Predictions of a model fitted to DFT for possibly hypothetical materials (not first-principles results):

| formula | functional | remark | Young's modulus [GPa] |
|---|---|---|---|
| amorphous Co73Nb5Al3B19 (at.%) | ML-r²SCAN | a learned potential made the glass; the modulus is about 15% above a fully relaxed glass's | 179 |